Learned estimates of DFT results for possibly hypothetical materials (not simulated directly).

[ML-DFT (r2SCAN)] Hf-Mg-Pt-Au compound HfMg₁₄Pt₄Au₇ in R-3m: cohesive energy = 3.59 eV/atom